largely disordered Al3Tc on amorphous Al2O3 with 2 O/nm² between them by ML-DFT-r2SCAN (remark: a learned potential made the glass) => unrelaxed W_sep 2.37 J m-2